Learned estimates of DFT results for possibly hypothetical materials:

Calculations on the rhombohedral LaAlO<sub>3</sub>(0001)/inverse perovskite K<sub>3</sub>AuO(110) heterointerface with ML-r2SCAN+rVV10 with HSE06 band edges yield a band offset VBM(LaAlO<sub>3</sub>) − VBM(K<sub>3</sub>AuO) of -2.47 eV.
Calculations on the chalcopyrite MgGeP<sub>2</sub>(001)/cubic spinel ZnAl<sub>2</sub>S<sub>4</sub>(100) heterointerface with ML-r2SCAN+rVV10 with HSE06 band edges yield a band offset VBM(MgGeP<sub>2</sub>) − VBM(ZnAl<sub>2</sub>S<sub>4</sub>) of 1.24 eV.
Calculations on the cubic SrS(100)/orthorhombic MgB<sub>7</sub>(010) heterointerface with ML-r2SCAN+rVV10 with HSE06 band edges yield a band offset VBM(SrS) − VBM(MgB<sub>7</sub>) of -1.72 eV.
Calculations on Pnnm OsAs2(010) on Ia-3 Gd2O3(110) with ML-r2SCAN+rVV10 with HSE06 band edges (remark: 4f levels left out) yield a band offset VBM(OsAs<sub>2</sub>) − VBM(Gd<sub>2</sub>O<sub>3</sub>) of 1.99 eV.
Calculations on the cubic ScF3 (110)/tetragonal Cu2ZnGeS4 (103) heterojunction with ML-r2SCAN+rVV10 with HSE06 band edges yield a band offset VBM(ScF<sub>3</sub>) − VBM(Cu<sub>2</sub>ZnGeS<sub>4</sub>) of -5.63 eV.
With ML-r2SCAN+rVV10 with HSE06 band edges, we obtain for the cubic CsCl(110)/tetragonal Ba<sub>2</sub>ZrO<sub>4</sub>(001) heterointerface a band offset VBM(CsCl) − VBM(Ba<sub>2</sub>ZrO<sub>4</sub>) of -1.72 eV.
Calculations on the cubic PbSe(110)/hexagonal MoTe<sub>2</sub>(0001) heterointerface with ML-r2SCAN+rVV10 with HSE06 band edges yield a band offset VBM(PbSe) − VBM(MoTe<sub>2</sub>) of 0.46 eV.
Calculations on Fm-3m Li3Sb(111) on Fm-3m SnF3(100) with ML-r2SCAN+rVV10 with HSE06 band edges yield a band offset VBM(Li<sub>3</sub>Sb) − VBM(SnF<sub>3</sub>) of 3.51 eV.
With ML-r2SCAN+rVV10 with HSE06 band edges, we obtain for the cubic BaO(100)/cubic InAs(111)A heterointerface a band offset VBM(BaO) − VBM(InAs) of -2.03 eV.
With ML-r2SCAN+rVV10 with HSE06 band edges, we obtain for the zinc-blende BN(110)/tetragonal SnO<sub>2</sub>(110) heterointerface a band offset VBM(BN) − VBM(SnO<sub>2</sub>) of 1.37 eV.
Calculations on Fd-3m C(111) on Cmcm BaZnOS(010) with ML-r2SCAN+rVV10 with HSE06 band edges yield a band offset VBM(C) − VBM(BaZnOS) of 0.49 eV.
Calculations on P21/m HfS3(001) on R-3m CuRhO2(10-14) with ML-r2SCAN+rVV10 with HSE06 band edges yield a band offset VBM(HfS<sub>3</sub>) − VBM(CuRhO<sub>2</sub>) of -0.45 eV.
Calculations on the tetragonal Ca<sub>4</sub>As<sub>2</sub>O(001)/4H SiC(11-20) heterointerface with ML-r2SCAN+rVV10 with HSE06 band edges yield a band offset VBM(Ca<sub>4</sub>As<sub>2</sub>O) − VBM(SiC) of 0.59 eV.
With ML-r2SCAN+rVV10 with HSE06 band edges, we obtain for I-42d CuInTe2(001) on P21/c ZrO2(110) a band offset VBM(CuInTe<sub>2</sub>) − VBM(ZrO<sub>2</sub>) of 2.67 eV.
With ML-r2SCAN+rVV10 with HSE06 band edges, we obtain for the cubic ZnSe(110)/cubic CaTiO<sub>3</sub>(110) heterointerface a band offset VBM(ZnSe) − VBM(CaTiO<sub>3</sub>) of 2.26 eV.
Calculations on the cubic Si(100)/rhombohedral RbErS<sub>2</sub>(10-11) heterointerface with ML-r2SCAN+rVV10 with HSE06 band edges (remark: 4f levels left out) yield a band offset VBM(Si) − VBM(RbErS<sub>2</sub>) of 1.90 eV.